Ca3 Ga2 Si4 Sn3 [Fmmm]
functional: ML-r2SCAN meta-GGA
reflection dip wavelength λ_dip: 476 nm